## bilayer VCoTe2
ML-r²SCAN+rVV10 results
remark: this method failed a lab check
W_sep: 0.370 J/m^2

## double-layer MoCoSeO6
ML-r²SCAN+rVV10 results
remark: this method failed a lab check
W_sep: 0.492 J/m^2

## bilayer V2PtS6
ML-r²SCAN+rVV10 results
remark: this method failed a lab check
W_sep: 0.363 J/m^2

## bilayer ZrHfSe4
ML-r²SCAN+rVV10 results
remark: this method failed a lab check
W_sep: 0.285 J/m^2

## double-layer Hf2SbTe2
ML-r²SCAN+rVV10 results
remark: this method failed a lab check
W_sep: 0.363 J/m^2

## double-layer Nb2AgS4
ML-r²SCAN+rVV10 results
remark: this method failed a lab check
W_sep: 0.406 J/m^2

## double-layer VPS3
ML-r²SCAN+rVV10 results
remark: this method failed a lab check
W_sep: 0.264 J/m^2

## bilayer TaRuTe4
ML-r²SCAN+rVV10 results
remark: this method failed a lab check
W_sep: 0.365 J/m^2

## double-layer WTe2
ML-r²SCAN+rVV10 results
remark: this method failed a lab check
W_sep: 0.341 J/m^2

## double-layer TiNBr
ML-r²SCAN+rVV10 results
remark: this method failed a lab check
W_sep: 0.245 J/m^2

## bilayer Fe(OH)2
ML-r²SCAN+rVV10 results
remark: this method failed a lab check
W_sep: 0.590 J/m^2

## double-layer GeTeI2
ML-r²SCAN+rVV10 results
remark: this method failed a lab check
W_sep: 0.217 J/m^2